| Crystal | Theory | Remark | Material density [g/cm3] |
|---|---|---|---|
| amorphous 61Ta2O5-30.5TiO2-8.5Nb2O5 (mol%) | ML-r2SCAN+rVV10 | a learned potential made the glass | 6.7 |